These calculated values have been blurred a little, so none is exact.

With approximate HSE06, the metastable E(+1/0) - E$_{VBM}$ for the complex formed by an O monovacancy and a Si substitutional on Y in bixbyite yttrium oxide is 4.0 eV.
Modelling the complex formed by an interstitial F atom and an interstitial F atom in baddeleyite (zirconia) (remark: the host may rearrange around F_i–F_i(0); F_i(+1) can rearrange into a lower defect; F_i can rearrange into a lower defect) with approximate HSE06, one finds that the association energy (Fermi level at the host's own trapped hole's level, positive if bound) is 0.97 eV.
Evaluating the association energy (Y$_{Hf}^{0}$ + Y$_{Hf}^{+1}$ -> (Y$_{Hf}$-Y$_{Hf}$)$^{+1}$, positive if bound) for Y on Hf's site next to Y on Hf's site in monoclinic HfO2 (P21/c) (remark: the host may rearrange around Y_Hf–Y_Hf(+1); the host may rearrange around Y_Hf(+1)) with approximate PBE0 gives 0.4 eV.
Approximate HSE06 puts the association energy (E$_{F}$ at midgap, positive if bound) for Ga on Al's site next to Y on Al's site in wurtzite AlN (P63mc) at -0.2 eV.
If approximate r2SCAN is used for C replacing As or P at the interface of In$_{0.5}$Ga$_{0.5}$As grown on InP(001) (incorporated dose: 0.72x10^14 at/cm2), the resulting segregation energy from bulk InP is -0.2 eV.
For Al substituting for Ge or Si at the Ge/Si(110) heterointerface (incorporated dose: 1.59x10^14 at/cm2), approximate r2SCAN gives the impurity energy at the interface relative to the Si interior as -0.58 eV.
The table lists the approximate r2SCAN segregation energy from bulk GaSb for B_Ga at the InAs/GaSb(001) interface (incorporated dose: 1.33x10^14 at/cm2) as 0.02 eV.
Density functional theory with approximate HSE06 + spin-orbit coupling puts the VBO (Ge − Zn$_{0.1875}$Mg$_{0.8125}$S) for the interface of Ge with Zn$_{x}$Mg$_{1-x}$S (x = 0.1875), pseudomorphic on GaAs(110) at 3.14 eV.
We report the approximate HSE06 barrier to migration along the (0 0 1) plane for Co migration by the interstitial mechanism in WS2 (P63/mmc, bulk 2H, charge 0, unpaired electrons: 1) as 1.1 eV.
Approximate r2SCAN+rVV10 with HSE06 band edges Schottky barrier height for holes for P63/mmc Tb(0001) on Immm Sr2PdO3(001) (remark: this method failed a lab check: a barrier's change between two metals on one substrate; 4f levels left out): 1.15 eV.
For the complex formed by a Si substitutional on Sc and a Mg substitutional on Sc in C-type scandium oxide, the association energy (Mg$_{Sc}^{-1}$ + Si$_{Sc}^{+1}$ -> (Mg$_{Sc}$-Si$_{Sc}$)$^{0}$, positive if bound) at the approximate r2SCAN level of theory is 0.36 eV.
Our approximate HSE06 estimate of the E(+3/+2) - E$_{VBM}$ for the complex formed by a Si substitutional on In and a Mo substitutional on In in bixbyite indium oxide (Ia$\bar{3}$) is about 2.2 eV.
Method: approximate HSE06; property: association energy (F$_{O}^{+1}$ + V$_{O}^{+2}$ -> (F$_{O}$-V$_{O}$)$^{+3}$, positive if bound); structure: F on O's site next to a vacancy of O in HfO2 (Pca21); value: -0.51 eV.
As for Ba on Hf's site next to In on Hf's site in monoclinic HfO2 (P21/c), the metastable E(-2/-3) - E$_{VBM}$ with approximate r2SCAN comes out at 1.30 eV.
Turning to Bi in Ag at 500 K, the approximate r2SCAN ΔG$_{seg}$ (bulk → GB) amounts to -0.5 eV.
